ML estimates for materials that may not exist

ML-r2SCAN+rVV10 run on NaCl(100)/HgIn(11-20) (remark: this method failed a lab check) finished: work of interfacial separation = 0.31 J m⁻²
ML-r2SCAN on a learned potential's paths run on MnGe4 (space group Im-3m, No. 229), migration of the germanium interstitial, path: the easiest finished: migration barrier = 0.25 eV
ML-DD-RSH-CAM run on SiO2 (space group I-42d), F on O's site (remark: further charges may be stable) finished: (0/-) CTL above the VBM = 8.10 eV
an ML model of a dielectric-dependent hybrid + spin-orbit coupling run on β-Al1.5In0.25Ga0.25O3–β-Al0.5In0.25Ga1.25O3 heterointerface, strained to β-Ga2O3 (010) (remark: this method failed a lab check) finished: valence band step from β-Al0.5In0.25Ga1.25O3 to β-Al1.5In0.25Ga0.25O3 = -0.29 eV
ML-DFT-r2SCAN run on Sc2AgIn (space group Fm-3m) finished: electrical resistivity at 300 K = 38.8 μΩ·cm
ML-DFT-r2SCAN run on Ti17Fe8CN27 (space group Pmmm) finished: modulus of rigidity (G) = 155 GPa
ML-DFT-r2SCAN run on Au3Ni2Cu15In10Al10 (space group Pbam, No. 55), neutral vacant aluminum site, Al-rich regime finished: defect formation energy = 0.71 eV
ML-DFT-r2SCAN run on SnTa4BC (space group P-62m, No. 189), neutral vacant tin site, Sn-rich regime finished: defect formation energy = 2.01 eV
ML-r2SCAN+rVV10 run on amorphous Ta32Ti27Zr25Y16 oxide (remark: a learned potential made the glass) finished: Young's modulus = 115 GPa
ML-HSE06, on the structure from r2SCAN run on Sc3YO6 (space group Ia-3, No. 206) finished: ion-clamped dielectric constant from the HSE06 hybrid functional = 3.89
ML-DFT-r2SCAN run on Re3Ga gate electrode on HfO2 (remark: a learned potential made the glass) finished: unrelaxed work of separation = 1.30 J m⁻²
ML-DFT-r2SCAN run on Al2La2Ge2C (space group C2/m, No. 12), (001)-oriented surface finished: electron work function = 3.32 eV